Machine-learning estimates, not calculations

estimated HSE06 gives In on Ga's site next to N on Sb's site in zinc-blende GaSb an equilibrium binding energy at the valence band's top of 0.32 eV.
ML-HSE06 gives a Ni atom occupying a Ga site next to Si in place of one As atom in cubic GaAs a binding energy for Ni_Ga(0) + Si_As(-1) → Ni_Ga–Si_As(-1) of 0.18 eV.
ML-estimated HSE06 predicts that the Cu_i-Ga_i complex in wurtzite GaN has a binding energy of the pair in charge state +2 of 0.75 eV.
ML-estimated HSE06 predicts that Zr on B's site next to a vacancy of B in cubic BN has a binding energy for E_F pinned at the valence band's top of 1.58 eV.
ML-HSE06 predicts that one C atom in an interstitial position paired with substitutional In on the O site at nearest-neighbour distance in bixbyite In2O3 in Ia-3 has a binding energy associated with In_O(+4) + C_i(+4) → In_O–C_i(+8) of -3.23 eV.
surrogate HSE06 predicts that C on O's site next to Si on Zr's site in HfZrO4 in Pc (an ordered alloy) has a binding energy with the Fermi level at the host's own trapped hole's level of 1.9 eV.
surrogate HSE06 predicts that Mo on the Ga sublattice adjacent to the Si-on-Ga substitution in beta-Ga2O3 in C2/m has a binding energy at E_F = the host's own trapped hole's level of -0.87 eV.
surrogate HSE06 gives a complex of a single Zn atom replacing Mo and the Co interstitial at nearest-neighbour separation in bulk 2H-MoS2 a Fermi-level-dependent binding energy at mid-gap of 1.23 eV.
estimated HSE06 predicts that a complex of Nb occupying one Zr site and Fe at a site normally held by Zr at nearest-neighbour separation in baddeleyite (ZrO2) has a binding energy of the -1 complex of 0.56 eV.
ML-estimated HSE06 gives the V_W defect with substitutional Hf on the W site as its nearest neighbour in bulk 2H-WS2 a binding energy for E_F pinned at the valence band's top of 1.11 eV.
surrogate HSE06 predicts that the nearest-neighbour configuration of a single As atom replacing La and a vacancy left by a missing O atom in hexagonal La2O3 has a binding energy in the neutral charge state of 1.66 eV.
surrogate HSE06 gives a complex of a S atom occupying an O site and a H atom at an interstitial site in litharge-type SnO a binding energy with the Fermi level at mid-gap of 0.15 eV.